At the ML-DFT-r2SCAN level, CdPb<sub>2</sub>NpO<sub>6</sub> (P2<sub>1</sub>/c) shows a hole density of states mass of 11.3 m_e.
According to ML-r2SCAN+rVV10, C₇H₅CaNO₅ (P2₁/c, monoclinic) has a hole density of states mass of 10.7 m_e.
At the ML-DFT-r2SCAN level, RbBaCrH<sub>6</sub> (F-43m) shows a hole density of states mass of 44 m_e.
At the ML-DFT-r2SCAN level, LiTiIn4BO10 (Cmmm) shows a hole density of states mass of 6.1 m_e.
At the ML-r2SCAN+rVV10 level, I<sub>2</sub>F (Cmce) shows a hole density of states mass of 2.69 m_e.
According to ML-r2SCAN+rVV10, Ba5Sb2O2 (Fmmm) has a hole density of states mass of 0.97 m_e.
At the ML-r2SCAN+U level, Gd<sub>2</sub>Se<sub>2</sub>O<sub>7</sub> (I4<sub>1</sub>/amd) shows a hole density of states mass of 5.3 m_e.
According to ML-DFT-r2SCAN, CrIn<sub>9</sub>B<sub>2</sub>Te<sub>6</sub>S<sub>6</sub> (C2/c) has a hole density of states mass of 2.12 m_e.